Values estimated by a neural network for real and hypothetical materials (not calculations).

Task: estimate the ML-r2SCAN meta-GGA result for melt-quenched amorphous W55N45 (remark: a learned potential made the glass; the modulus is about 15% above a fully relaxed glass's).
Answer: modulus of elasticity 227 GPa

Task: estimate the ML-r²SCAN+rVV10 result for melt-quenched amorphous Si0.87Nb0.08Hf0.05O0.339N1.134 (remark: a learned potential made the glass).
Answer: modulus of elasticity 201 GPa